Learned estimates of DFT results for known or invented materials

We ran an ML model of a dielectric-dependent hybrid + SOC on a NaTaxNb1−xO3 (x = 0.25)/SrxPb1−xTiO3 (x = 0.5) heterostructure, (001) orientation, at the in-plane lattice constant of K0.5Ag0.5NbO3 (remark: this method failed a lab check) and found that its ΔEc (Sr0.5Pb0.5TiO3 relative to NaTa0.25Nb0.75O3) is 0.24 eV. We ran ML-r²SCAN+rVV10 on amorphous Si39K38B16Na7 oxide (remark: a learned potential made the glass) and found that its E is 31.5 GPa. When AlGa2Mg (P4/m) is calculated with ML-r2SCAN meta-GGA, the bare plasma frequency ωpl is 9.20 eV. We ran ML-r2SCAN meta-GGA on ZrInSn (Cmcm) and found that its formation energy is -0.40 eV per atom.